# Neural-network predictions (not simulated directly)

## cubic C2H6Br3InSe in P2_13, no. 198
ML-r²SCAN+rVV10 results
effective mass of holes: 9 m0